# Values estimated by a neural network for materials that may not exist (not simulated directly)

At the ML-r2SCAN+rVV10 level, 1L-GeS supported on Al(111) shows a unrelaxed work of separation of 0.58 J/m². According to ML-r2SCAN+rVV10, 1L-MoTe$_{2}$ supported on Ti$_{2}$CCl$_{2}$ has a unrelaxed work of separation of 0.27 J/m². At the ML-r2SCAN+rVV10 level, 1L-ZrS$_{2}$ supported on ZrC(100) shows a unrelaxed work of separation of 0.90 J/m². At the ML-r2SCAN+rVV10 level, 1L-PtTe$_{2}$ supported on HfSiS shows a unrelaxed work of separation of 0.32 J/m². According to ML-r2SCAN+rVV10, monolayer TiS3 on Bi(0001) has a unrelaxed work of separation of 0.35 J/m². At the ML-r2SCAN+rVV10 level, 1L-InSe supported on CoSi$_{2}$(110) shows a unrelaxed work of separation of 0.61 J/m². At the ML-r2SCAN+rVV10 level, 1L-HfSe$_{2}$ supported on Co(0001) shows a unrelaxed work of separation of 1.03 J/m². At the ML-r2SCAN+rVV10 level, 1L-GaSe supported on Re(10-10) shows a unrelaxed work of separation of 2.01 J/m².